Neural-network predictions for known or invented materials (not calculations).

| Crystal | Symmetry | Case | Theory | Ionization energy [eV] |
|---|---|---|---|---|
| AlMo₂O₆ | P2₁/c | (211̄) slab | ML-r2SCAN | 5.73 |
| PbPuBr₆ | C2/m | (001) slab | ML-r²SCAN+rVV10 | 7.03 |
| TlFeBr₄ | I4/mcm | (001) slab | ML-r2SCAN | 6.87 |
| Ba₂InBiAs₂Se₈ | Cmc2₁ | (010) slab | ML-r2SCAN | 5.40 |
| VH₂F₃ | C2/c | (711̄) slab | ML-r2SCAN | 4.82 |
| Gd3AlO6 | P21/c | (001) surface | ML-r2SCAN | 5.46 |
| GeTeSe | Cc | (010) slab | ML-r²SCAN+rVV10 | 5.38 |
| YBi(BO₃)₂ | Pmn2₁ | (001) slab | ML-r2SCAN | 5.74 |
| CdZnSbAs | P2₁/c | (111̄) slab | ML-r2SCAN | 4.56 |
| ScNb(BO₃)₂ | R3̄ | (011̄2) slab | ML-r2SCAN | 4.61 |
| Tl₂GeCl₄ | Pnma | (001) slab | ML-r2SCAN | 5.98 |
| GaTiPaO₆ | P4̄2₁m | (110) slab | ML-r2SCAN | 7.44 |